# ML estimates for real and hypothetical materials

Calculations on Rb4AgRh3F16 (P-1) with ML-DFT-HSE06 yield an electronic permittivity of 2.88.